- amorphous Nb68H32 at 2.129 g/cm³: ML-r2SCAN (remark: a learned potential made the glass) low-frequency dielectric constant 16.4
- In0.1875Ga0.8125As0.6875Sb0.3125/InGaAs (In content 75%) interface on GaSb(110): ML-HSE06+SOC (remark: this method failed a lab check) ΔE_v (In0.1875Ga0.8125As0.6875Sb0.3125 relative to In0.75Ga0.25As) 0.32 eV
- R-3m KYS2(10-11)/I-42d CuInS2(110) junction: ML-r²SCAN+rVV10 with HSE06 band edges ΔE_v (KYS2 relative to CuInS2) -0.85 eV
- Y4CTe3 in Cmmm, orthorhombic: ML-r2SCAN (remark: without LO-TO splitting) highest Γ-point phonon frequency 420 cm^-1
- Pt in Au at 550 K: ML-r2SCAN ΔG_seg (bulk → GB) -0.06 eV
- Cs2TlZrOF5 in I4mm, at 300 K: ML-r2SCAN isotopically pure lattice thermal conductivity 0.77 W/(m K)
- MgSn2In in Fm-3m, cubic, neutral missing tin atom, Sn-rich: ML-r2SCAN formation energy E_f -0.07 eV
- La0.5Bi0.5ScO3/LaScO3 interface on SrHf0.75Ti0.25O3(001): an ML model of a dielectric-dependent hybrid+SOC (remark: this method failed a lab check) ΔE_c (LaScO3 relative to La0.5Bi0.5ScO3) 1.64 eV
- Zn0.8125Cd0.1875S0.625Te0.375/GaAs interface on GaAs(110): ML-HSE06+SOC (remark: this method failed a lab check) ΔE_c (GaAs relative to Zn0.8125Cd0.1875S0.625Te0.375) -0.06 eV
- NiCuSb2 in Pmma, orthorhombic, (001) facet: ML-r2SCAN work function 4.56 eV
- CsTh2P3 in P-3m1, trigonal, interstitial cesium, in the growth that favours it most: ML-r²SCAN with HSE06 band edges (remark: further charges may be stable) formation energy with the Fermi level at midgap 1.95 eV
- Nb2Ga2Pb2Se9 in P-4, tetragonal: ML-r²SCAN+rVV10 electron band mass 1.10 m_e
- CaCu4As3 in P4/mmm, tetragonal: ML-r2SCAN bulk modulus 89 GPa
- CeHf2N4 in Cmcm, orthorhombic, neutral missing nitrogen atom, N-rich: ML-r²SCAN+rVV10 formation energy E_f 1.57 eV
- Se3N2 in I4/mmm, tetragonal: ML-PBEsol electron-phonon resistivity at 300 K 23.8 μΩ·cm
- MgZrN2 in Pnma, orthorhombic: ML-r2SCAN (remark: without LO-TO splitting) highest Γ-point phonon frequency 740 cm^-1
- Fe2B on Si(111), with segregated Ga: ML-r2SCAN interfacial energy 1.86 J/m^2
- NiB36N36 in P3m1, N vacancy: ML-DD-RSH-CAM (remark: further charges may be stable) transition level ε(+/0) measured from the VBM 2.86 eV
- Lu4Ir3 in R-3: ML-r2SCAN formation energy -0.98 eV per atom
- Gd3Si5/SiGe(001): ML-r2SCAN interfacial energy 0.73 J/m^2
- P6_3/mmc Ti3Al(0001)/F-43m GaAs(111)B interface: ML-r²SCAN+rVV10 (remark: this method failed a lab check) W_sep 3.08 J/m^2
- Er2Pd2Pb in P4/mbm: ML-r2SCAN free-carrier plasma frequency 4.46 eV
- Sr4Lu2IrPt in Amm2: ML-r²SCAN+rVV10 estimated band gap 0.00 eV
- CoAg3Zn2 in P4/mmm, tetragonal: ML-r2SCAN free-carrier plasma frequency 6.19 eV